Predictions of a model fitted to DFT for possibly hypothetical materials.

Pb16H18Cs2N4Se12Nb2 (P-1)
functional: ML-r2SCAN+rVV10
Poisson coefficient: 0.306

SrPbTeS6 (P312)
functional: ML-DFT-r2SCAN
Poisson coefficient: 0.313